Values estimated by a neural network for possibly hypothetical materials (not first-principles results):

ML-r2SCAN predicts that RaCa$_{2}$LaVO$_{7}$ [No. 6] has a minimum lattice thermal conductivity of 1.10 W m⁻¹ K⁻¹.

ML-r2SCAN predicts that rhodium sulfide (Rh$_{5}$S$_{8}$) [No. 216] (remark: probably metallic, and in good metals electrons carry most of the heat) has a minimum lattice thermal conductivity of 0.778 W m⁻¹ K⁻¹.

ML-r2SCAN gives MnCo2Ga3Ge2 [R-3m] (remark: probably metallic, and in good metals electrons carry most of the heat) a minimum lattice thermal conductivity of 0.92 W m⁻¹ K⁻¹.

ML-r2SCAN predicts that Sc4Ir2Rh [R-3m] (remark: probably metallic, and in good metals electrons carry most of the heat) has a minimum lattice thermal conductivity of 0.763 W m⁻¹ K⁻¹.

ML-r²SCAN+rVV10 predicts that Ti$_{10}$H$_{12}$O$_{3}$N$_{2}$ [No. 1] (remark: probably metallic, and in good metals electrons carry most of the heat) has a minimum lattice thermal conductivity of 2.10 W m⁻¹ K⁻¹.

ML-r²SCAN+U gives lead cobalt fluoride (PbCo$_{7}$F$_{16}$) [No. 97] a minimum lattice thermal conductivity of 1.06 W m⁻¹ K⁻¹.

ML-r2SCAN predicts that SrCr12Rh2O [Fm-3m] (remark: probably metallic, and in good metals electrons carry most of the heat) has a minimum lattice thermal conductivity of 1.10 W m⁻¹ K⁻¹.

ML-r2SCAN predicts that Al$_{4}$ZnC$_{2}$Bi [No. 187] (remark: probably metallic, and in good metals electrons carry most of the heat) has a minimum lattice thermal conductivity of 1.02 W m⁻¹ K⁻¹.

ML-r2SCAN gives Sc2Rh3Y [R-3m] (remark: probably metallic, and in good metals electrons carry most of the heat) a minimum lattice thermal conductivity of 0.822 W m⁻¹ K⁻¹.

ML-r²SCAN+rVV10 gives C$_{2}$H$_{6}$ClAgSe [No. 14] a minimum lattice thermal conductivity of 0.613 W m⁻¹ K⁻¹.

ML-r2SCAN gives the Zr-Pt-Ga-Au compound Zr$_{2}$Pt$_{4}$GaAu [No. 38] (remark: probably metallic, and in good metals electrons carry most of the heat) a minimum lattice thermal conductivity of 0.729 W m⁻¹ K⁻¹.

ML-r2SCAN predicts that the Sr-Zn-In-Ga compound SrZnInGa$_{2}$ [No. 44] (remark: probably metallic, and in good metals electrons carry most of the heat) has a minimum lattice thermal conductivity of 0.626 W m⁻¹ K⁻¹.

ML-r2SCAN predicts that magnesium indium nitride (Mg$_{6}$In$_{2}$N) [No. 139] (remark: probably metallic, and in good metals electrons carry most of the heat) has a minimum lattice thermal conductivity of 0.86 W m⁻¹ K⁻¹.

ML-r2SCAN predicts that AgMn$_{3}$As$_{2}$S$_{8}$ [No. 160] (remark: probably metallic, and in good metals electrons carry most of the heat) has a minimum lattice thermal conductivity of 0.630 W m⁻¹ K⁻¹.

ML-r²SCAN+U gives KMnF3 [Pm-3m] a minimum lattice thermal conductivity of 1.10 W m⁻¹ K⁻¹.

ML-r2SCAN gives silver platinum oxide (AgPt$_{2}$O$_{6}$) [No. 162] (remark: probably metallic, and in good metals electrons carry most of the heat) a minimum lattice thermal conductivity of 0.84 W m⁻¹ K⁻¹.

ML-r2SCAN gives Na$_{2}$Al$_{7}$Te$_{8}$Au$_{7}$O$_{11}$ [No. 2] a minimum lattice thermal conductivity of 0.549 W m⁻¹ K⁻¹.

ML-r²SCAN+U predicts that yttrium copper scandium oxide (YCu$_{3}$Sc$_{4}$O$_{12}$) [No. 204] has a minimum lattice thermal conductivity of 1.92 W m⁻¹ K⁻¹.

ML-r2SCAN gives vanadium lithium fluoride (VLiF$_{4}$) [No. 12] a minimum lattice thermal conductivity of 1.36 W m⁻¹ K⁻¹.

ML-r²SCAN+rVV10 predicts that AgInGa4Te8 [C2] has a minimum lattice thermal conductivity of 0.380 W m⁻¹ K⁻¹.

ML-r2SCAN predicts that the Ti-V-Ga-W compound TiVGaW$_{16}$ [No. 123] (remark: probably metallic, and in good metals electrons carry most of the heat) has a minimum lattice thermal conductivity of 0.96 W m⁻¹ K⁻¹.

ML-r2SCAN gives LuCr$_{2}$Co$_{3}$P$_{4}$Ir$_{7}$ [No. 6] (remark: probably metallic, and in good metals electrons carry most of the heat) a minimum lattice thermal conductivity of 1.04 W m⁻¹ K⁻¹.

ML-r²SCAN+rVV10 predicts that lanthanum rhodium phosphide (La$_{2}$RhP) [No. 198] has a minimum lattice thermal conductivity of 0.523 W m⁻¹ K⁻¹.

ML-r2SCAN predicts that the Co-Mn compound Co$_{2}$Mn$_{5}$ [No. 15] (remark: probably metallic, and in good metals electrons carry most of the heat) has a minimum lattice thermal conductivity of 1.11 W m⁻¹ K⁻¹.